Machine-learning estimates, not calculations

Crystal & Space group & System & Theory & Remark & Charge-state transition level (+/0) referenced to the VBM [eV] \\
\hline
zinc-blende GaP & F-43m & Se on P's site next to interstitial vanadium (V, which isn't a vacancy) & ML-HSE & shallow levels aren't counted & 2.01 \\